Estimated by a model fitted to DFT

Formula  Symmetry  System  Functional  Remark  E(+1/-1) − E_VBM [eV]
HfO2  Pca21  F atom occupying an O site beside C substituting for Hf  ML-estimated HSE06  shallow levels aren't counted  4.17